Estimated by a model fitted to DFT

At the surrogate r2SCAN+rVV10 level, a Co2MnGa(111)/Ti3AlN(100) stack shows a work per unit area to separate the interface into two free surfaces of 4.35 J/m2.
At the surrogate r2SCAN+rVV10 level, a PrHg(111)/ilmenite-type calcium stannate (0001) stack (remark: this method failed a lab check: work of separation) shows a work per unit area to separate the interface into two free surfaces of 1.8 J/m2.
At the surrogate r2SCAN+rVV10 level, a magnesium silicon arsenide (110)/silver gallium selenide (110) stack shows a work per unit area to separate the interface into two free surfaces of 1.25 J/m2.
According to surrogate r2SCAN+rVV10, a Sc5Ge3(10-10)/AlGaAs2(112) [zincblende (110)] stack (remark: this method failed a lab check: work of separation) has a work per unit area to separate the interface into two free surfaces of 2.18 J/m2.
According to surrogate r2SCAN+rVV10, a NbIr3(100)/lithium chloride (100) stack (remark: this method failed a lab check: work of separation) has a work per unit area to separate the interface into two free surfaces of 0.79 J/m2.
According to surrogate r2SCAN+rVV10, a niobium gallium carbide (0001)/hafnium pentatelluride (010) stack has a work per unit area to separate the interface into two free surfaces of 2.28 J/m2.
According to surrogate r2SCAN+rVV10, a HoHg(110)/ferroelectric orthorhombic hafnium oxide (110) stack (remark: this method failed a lab check: work of separation) has a work per unit area to separate the interface into two free surfaces of 2.58 J/m2.
At the surrogate r2SCAN+rVV10 level, P21/c LaVO4(010) on Fm-3m CaO(100) shows a work per unit area to separate the interface into two free surfaces of 0.71 J/m2.
At the surrogate r2SCAN+rVV10 level, Cmcm ScSi(010) on P63/mmc Os(10-10) shows a work per unit area to separate the interface into two free surfaces of 3.8 J/m2.
According to surrogate r2SCAN+rVV10, an iron(110) coating on Nb-ended 211 MAX-type Nb2AlC(0001) (remark: this method has passed no lab check, and failed one on pairs that react) has a reversible work per unit area to separate the interface into two free surfaces of 5.1 J/m2.
According to surrogate r2SCAN+rVV10, a ZrRu(110)/TmIn3(110) stack has a work per unit area to separate the interface into two free surfaces of 3.08 J/m2.
At the surrogate r2SCAN+rVV10 level, a zirconium(0001)/manganese antimonide (10-10) stack shows a work per unit area to separate the interface into two free surfaces of 2.77 J/m2.
At the surrogate r2SCAN+rVV10 level, a lanthanum tantalate (100)/Si3Ge(112) [diamond structure (110)] stack shows a work per unit area to separate the interface into two free surfaces of 1.16 J/m2.
At the surrogate r2SCAN+rVV10 level, a Ba2Nb5O9(001)/yttrium fluoride (010) stack (remark: this method failed a lab check: work of separation) shows a work per unit area to separate the interface into two free surfaces of 0.81 J/m2.
According to surrogate r2SCAN+rVV10, a LaZn(110)/Cu3Au(110) stack has a work per unit area to separate the interface into two free surfaces of 2.87 J/m2.
At the surrogate r2SCAN+rVV10 level, a cerium(111) coating on delafossite-type PdCoO2(01−12) (remark: this method has passed no lab check, and failed one on pairs that react) shows a reversible work per unit area to separate the interface into two free surfaces of 3.45 J/m2.
At the surrogate r2SCAN+rVV10 level, a hexagonal zinc sulfide (0001)A/potassium oxide (111) stack shows a work per unit area to separate the interface into two free surfaces of 0.36 J/m2.
At the surrogate r2SCAN+rVV10 level, a niobium-tin(100)/diyttrium carbide (10-14) stack shows a work per unit area to separate the interface into two free surfaces of 2.62 J/m2.
According to surrogate r2SCAN+rVV10, a CaCd2P2(10-11)/Ag2ZnSiS4(010) stack has a work per unit area to separate the interface into two free surfaces of 0.61 J/m2.
At the surrogate r2SCAN+rVV10 level, an yttrium dodecaboride (100)/Sc4C3(100) stack (remark: this method failed a lab check: work of separation) shows a work per unit area to separate the interface into two free surfaces of 3.6 J/m2.
At the surrogate r2SCAN+rVV10 level, Pm-3m ScPt3(111) on P-62m TaN(11-20) shows a work per unit area to separate the interface into two free surfaces of 2.32 J/m2.
According to surrogate r2SCAN+rVV10, P63/mmc Ta4AlC3(0001) on Fm-3m Rb2Te(111) (remark: this method failed a lab check: work of separation) has a work per unit area to separate the interface into two free surfaces of 0.96 J/m2.
According to surrogate r2SCAN+rVV10, a Ni3Sn4(100)/lead telluride (100) stack (remark: this method failed a lab check: work of separation) has a work per unit area to separate the interface into two free surfaces of 1.32 J/m2.
At the surrogate r2SCAN+rVV10 level, a CaAg(111)/PtCoO2(0001) stack shows a work per unit area to separate the interface into two free surfaces of 4.13 J/m2.